This document contains no calculations or measurements, only machine-learned estimates of what each named method would give. Some random noise has been added.

Question: For an extra Cl atom between lattice sites added to the Bi3V cluster in elemental silicon, what is the trapping energy (energy released when the neutral cluster binds one more neutral interstitial) in estimated DFT-HSE06? Answer: 2.45 eV.
Property: pair binding energy (neutral pair from neutral constituents, energy cost of separating the pair); system: the (Cr_i + Ti_Ge) complex in α-germanium; estimated DFT-HSE06 value: about 1.5 eV.
The estimated DFT-HSE06 number for the pairing energy for neutral defects (positive = bound) of the hafnium-lanthanum pair (HfGe–LaGe) in Ge is about 2.17 eV.
As for an Ag–F defect pair (Ag_Ge–F_Si) in zinc-blende Si0.5Ge0.5 (No. 216, chemically ordered alloy), the pair binding energy for neutral defects (positive = bound) with estimated DFT-HSE06 comes out at about 2.4 eV.
In this work, the binding energy Eb for neutral defects (positive means attraction) for the bromine-silver pair (Br_{Si}–Ag_{i}) in silicon-I at the estimated DFT-HSE06 level is about 1.40 eV.
Going by estimated DFT-HSE06, the binding energy for neutral pair from neutral constituents (positive if bound) for the Ru_Ge–Bi_Ge pair in diamond-cubic Ge (Fd-3m) should be 1.06 eV.
For Ca_Ge-Fe_i in Ge (germanium), estimated DFT-HSE06 gives the binding energy of the complex (neutral defects, positive = bound) as 2.0 eV.
The estimated DFT-HSE06 number for the full dissociation energy (cost of separating the cluster into a vacancy and individual dopants, all neutral) of the InSn3V cluster in diamond cubic Si (Fd$\bar{3}$m) is 4.40 eV.
